Output of a DFT surrogate

ML-r2SCAN meta-GGA run on Tb2Ir2Be (C2/c) finished: transverse sound speed = 1.7 km/s
ML-r2SCAN meta-GGA run on Y₂IrAuIn₄ (P3̄m1) finished: transverse sound speed = 2.1 km/s